Calculated results with some random noise added

approximate HSE06 gives a carbon–calcium defect pair (C<sub>O</sub>–Ca<sub>Zr</sub>) in monoclinic ZrO<sub>2</sub> (remark: the host may rearrange around C_O–Ca_Zr(+2)) a (4+/2+) CTL above the VBM of 2.54 eV.
approximate HSE06 predicts that a gallium–gallium defect pair (Ga<sub>Ge</sub>–Ga<sub>Ge</sub>) in tetragonal GeO<sub>2</sub> has a (-/2-) CTL above the VBM of 0.8 eV.